Calculated results with some random noise added

1. monoclinic Ga2O3, N substituting for O next to Ca at a site normally held by Ga: approximate HSE06 energy lowering upon pairing, Ca_Ga(-1) + N_O(0) → Ca_Ga–N_O(-1) -0.62 eV